Machine-learning estimates, not calculations

formula, functional, remark, work of interfacial separation [J/m²]
YMg(100) on top of BaMoO4(001), ML-predicted r2SCAN+rVV10, this method failed a lab check: work of separation, 2.53